## β-AlGaO3/β-AlIn0.25Ga0.75O3 on β-Ga2O3(−201)
an ML model of a dielectric-dependent hybrid with spin–orbit coupling results
remark: this method failed a lab check
hole barrier from the first layer into the second: -0.14 eV

## CaSnO3/SrZr0.5Hf0.5O3 on SrSnO3(001)
an ML model of a dielectric-dependent hybrid with spin–orbit coupling results
remark: this method failed a lab check
hole barrier from the first layer into the second: -0.19 eV

## SrHfO3/LaGa0.5In0.5O3 on SrSnO3(001)
an ML model of a dielectric-dependent hybrid with spin–orbit coupling results
remark: this method failed a lab check
hole barrier from the first layer into the second: -0.49 eV

## β-Sc0.5Ga1.5O3/β-Ga2O3 on β-Al1.5In0.5O3(−201)
an ML model of a dielectric-dependent hybrid with spin–orbit coupling results
remark: this method failed a lab check
hole barrier from the first layer into the second: 0.00 eV

## Ba₀.₅Ca₀.₅Zr₀.₂₅Sn₀.₇₅O₃/LaInO₃ interface (substrate: Sr₀.₅Pb₀.₅Zr₀.₇₅Ti₀.₂₅O₃(001))
an ML model of a dielectric-dependent hybrid with spin–orbit coupling results
remark: this method failed a lab check
hole barrier from the first layer into the second: -0.82 eV

## SrSnO₃/BiInO₃ interface (substrate: AgNbO₃(001))
an ML model of a dielectric-dependent hybrid with spin–orbit coupling results
remark: this method failed a lab check
hole barrier from the first layer into the second: -1.59 eV

## YGa₀.₇₅Lu₀.₂₅O₃/Sr₀.₅Pb₀.₅TiO₃ interface (substrate: SrHf₀.₅Ge₀.₅O₃(001))
an ML model of a dielectric-dependent hybrid with spin–orbit coupling results
remark: this method failed a lab check
hole barrier from the first layer into the second: -0.99 eV

## K0.5Na0.5NbO3/CaZrO3 on SrTiO3(001)
an ML model of a dielectric-dependent hybrid with spin–orbit coupling results
remark: this method failed a lab check
hole barrier from the first layer into the second: 0.33 eV

## KNbO3/YLuO3 on Ba0.5Pb0.5Hf0.75Sn0.25O3(001)
an ML model of a dielectric-dependent hybrid with spin–orbit coupling results
remark: this method failed a lab check
hole barrier from the first layer into the second: 0.08 eV

## SrZrO₃/Sr₀.₅Ca₀.₅ZrO₃ interface (substrate: YLuO₃(001))
an ML model of a dielectric-dependent hybrid with spin–orbit coupling results
remark: this method failed a lab check
hole barrier from the first layer into the second: -0.01 eV

## Sr₀.₅Pb₀.₅Zr₀.₅Sn₀.₅O₃/KNbO₃ interface (substrate: AgNbO₃(001))
an ML model of a dielectric-dependent hybrid with spin–orbit coupling results
remark: this method failed a lab check
hole barrier from the first layer into the second: 0.83 eV

## β-Al₁.₂₅In₀.₂₅Ga₀.₅O₃/β-Al₁.₂₅In₀.₅Ga₀.₂₅O₃ interface (substrate: β-Al₀.₅Ga₁.₅O₃(010))
an ML model of a dielectric-dependent hybrid with spin–orbit coupling results
remark: this method failed a lab check
hole barrier from the first layer into the second: -0.01 eV

## BiGaO3/PbZr0.25Ge0.75O3 on SrTiO3(001)
an ML model of a dielectric-dependent hybrid with spin–orbit coupling results
remark: this method failed a lab check
hole barrier from the first layer into the second: 0.11 eV

## β-Al₀.₅In₀.₂₅Ga₁.₂₅O₃/β-(Al₀.₆₂₅Ga₀.₃₇₅)₂O₃ interface (substrate: β-Ga₂O₃(001))
an ML model of a dielectric-dependent hybrid with spin–orbit coupling results
remark: this method failed a lab check
hole barrier from the first layer into the second: 0.25 eV

## CaZr₀.₅Sn₀.₅O₃/KNbO₃ interface (substrate: KNbO₃(001))
an ML model of a dielectric-dependent hybrid with spin–orbit coupling results
remark: this method failed a lab check
hole barrier from the first layer into the second: -0.68 eV

## β-Al₀.₅In₀.₂₅Ga₁.₂₅O₃/β-(Al₀.₃₇₅Ga₀.₆₂₅)₂O₃ interface (substrate: β-In₀.₂₅Ga₁.₇₅O₃(010))
an ML model of a dielectric-dependent hybrid with spin–orbit coupling results
remark: this method failed a lab check
hole barrier from the first layer into the second: 0.06 eV

## β-Al₀.₂₅In₀.₅Ga₁.₂₅O₃/β-Ga₂O₃ interface (substrate: β-Al₀.₂₅In₀.₅Ga₁.₂₅O₃(2̄01))
an ML model of a dielectric-dependent hybrid with spin–orbit coupling results
remark: this method failed a lab check
hole barrier from the first layer into the second: 0.21 eV

## β-(Al₀.₁₂₅Ga₀.₈₇₅)₂O₃/β-Sc₁.₂₅Lu₀.₅Ga₀.₂₅O₃ interface (substrate: β-Al₀.₇₅Ga₁.₂₅O₃(010))
an ML model of a dielectric-dependent hybrid with spin–orbit coupling results
remark: this method failed a lab check
hole barrier from the first layer into the second: -0.36 eV

## BaZrO₃/SrZr₀.₂₅Hf₀.₇₅O₃ interface (substrate: SrTiO₃(001))
an ML model of a dielectric-dependent hybrid with spin–orbit coupling results
remark: this method failed a lab check
hole barrier from the first layer into the second: 0.14 eV

## CaZr₀.₅Ge₀.₅O₃/KNbO₃ interface (substrate: BiScO₃(001))
an ML model of a dielectric-dependent hybrid with spin–orbit coupling results
remark: this method failed a lab check
hole barrier from the first layer into the second: -0.56 eV

## β-(In₀.₁₂₅Ga₀.₈₇₅)₂O₃/β-Al₀.₂₅In₀.₂₅Ga₁.₅O₃ interface (substrate: β-Al₀.₇₅In₀.₂₅GaO₃(001))
an ML model of a dielectric-dependent hybrid with spin–orbit coupling results
remark: this method failed a lab check
hole barrier from the first layer into the second: -0.01 eV

## β-Ga₂O₃/β-Al₀.₅In₀.₅GaO₃ interface (substrate: β-Al₀.₇₅In₀.₂₅GaO₃(010))
an ML model of a dielectric-dependent hybrid with spin–orbit coupling results
remark: this method failed a lab check
hole barrier from the first layer into the second: -0.23 eV

## KTa0.5Nb0.5O3/PbTiO3 on KNbO3(001)
an ML model of a dielectric-dependent hybrid with spin–orbit coupling results
remark: this method failed a lab check
hole barrier from the first layer into the second: -1.09 eV

## Ba₀.₅Pb₀.₅ZrO₃/La₀.₅Y₀.₅LuO₃ interface (substrate: BiScO₃(001))
an ML model of a dielectric-dependent hybrid with spin–orbit coupling results
remark: this method failed a lab check
hole barrier from the first layer into the second: -0.02 eV

## β-(In₀.₂₅Ga₀.₇₅)₂O₃/β-AlIn₀.₅Ga₀.₅O₃ interface (substrate: β-Ga₂O₃(001))
an ML model of a dielectric-dependent hybrid with spin–orbit coupling results
remark: this method failed a lab check
hole barrier from the first layer into the second: 0.11 eV

## LaInO₃/Ba₀.₅Sr₀.₅Hf₀.₇₅Ti₀.₂₅O₃ interface (substrate: KNbO₃(001))
an ML model of a dielectric-dependent hybrid with spin–orbit coupling results
remark: this method failed a lab check
hole barrier from the first layer into the second: 0.48 eV

## β-AlGaO₃/β-(Lu₀.₆₂₅Ga₀.₃₇₅)₂O₃ interface (substrate: β-In₀.₅Ga₁.₅O₃(010))
an ML model of a dielectric-dependent hybrid with spin–orbit coupling results
remark: this method failed a lab check
hole barrier from the first layer into the second: -0.31 eV

## β-Al₀.₂₅In₀.₅Ga₁.₂₅O₃/β-(Al₀.₁₂₅Ga₀.₈₇₅)₂O₃ interface (substrate: β-AlGaO₃(2̄01))
an ML model of a dielectric-dependent hybrid with spin–orbit coupling results
remark: this method failed a lab check
hole barrier from the first layer into the second: 0.46 eV

## PbHfO₃/LaSc₀.₇₅Y₀.₂₅O₃ interface (substrate: KTa₀.₇₅Nb₀.₂₅O₃(001))
an ML model of a dielectric-dependent hybrid with spin–orbit coupling results
remark: this method failed a lab check
hole barrier from the first layer into the second: 0.67 eV

## Ca0.5Pb0.5Zr0.5Hf0.5O3/LaSc0.25Y0.75O3 on SrHf0.5Ge0.5O3(001)
an ML model of a dielectric-dependent hybrid with spin–orbit coupling results
remark: this method failed a lab check
hole barrier from the first layer into the second: 1.00 eV

## Sr₀.₅Pb₀.₅SnO₃/KTaO₃ interface (substrate: GdScO₃(001))
an ML model of a dielectric-dependent hybrid with spin–orbit coupling results
remark: this method failed a lab check
hole barrier from the first layer into the second: 0.68 eV

## Ba₀.₅Sr₀.₅Hf₀.₇₅Ti₀.₂₅O₃/SrZrO₃ interface (substrate: BaSnO₃(001))
an ML model of a dielectric-dependent hybrid with spin–orbit coupling results
remark: this method failed a lab check
hole barrier from the first layer into the second: 0.30 eV